Approximate values: calculated results with some random noise added.

Going by approximate r2SCAN+rVV10, the unrelaxed interfacial cleavage energy for 1L MoSi2N4 supported on Ti (11-20) should be about 0.52 J m⁻².
Approximate HSE06 | Br migration by the interstitial mechanism in AlAs (F-43m, zinc-blende, charge -1) | Em (3D) | 0.53 eV
For the unrelaxed interfacial cleavage energy of 1L Bi2Te3 supported on IrTe2, approximate r2SCAN+rVV10 yields 0.13 J m⁻².
Result for Al migration by the interstitial mechanism in Si2N2O (Cmc21, orthorhombic, charge +3), approximate HSE06 level, energy barrier for migration along [0 0 1]: about 0.9 eV.
Here the conduction band offset of ZnSe with respect to Zn0.5625Cd0.4375S for the Zn0.5625Cd0.4375S/ZnSe interface on Zn0.5625Cd0.4375S(001) is given by approximate HSE06+SOC as 0.4 eV.
With exchange and correlation described by approximate r2SCAN, the Em (3D) for diffusion of interstitial Zr in MgO (Fm-3m, cubic, rock-salt, doubly positive, unpaired electrons: 2) (remark: In r2SCAN a form with the displaced host atom further from the guest, or the host further rearranged, lies up to 0.6 eV below the lowest compact form; If the spin changes on the way, to 0 unpaired electrons, the barrier in r2SCAN could be as low as 0.55 eV; If the spin changes on the way, to 0 unpaired electrons, the barrier in HSE06 could be as low as 0.45 eV) is about 1.7 eV.
[approximate r2SCAN+rVV10] The reversible work per unit area to separate the interface into two free surfaces for Os (0001)/SiO2 (110) (rutile type) (remark: this method failed a lab check: a work of adhesion's change between two substrates) is about 1.30 J m⁻².
Note that the approximate r2SCAN pair binding energy for V_Ga^0 + F_i^+1 → (V_Ga-F_i)^+1 (> 0 is attractive) for a vacancy of Ga next to interstitial F in wurtzite GaN (P63mc) (remark: v_Ga–F_i can rearrange into a lower defect; F_i can rearrange into a lower defect) is about 3.1 eV.
The entry for N-vacancy-assisted migration of N-site P in ZrN (Fm-3m, cubic, rock-salt) records the approximate r2SCAN Em (3D) as 3.57 eV.
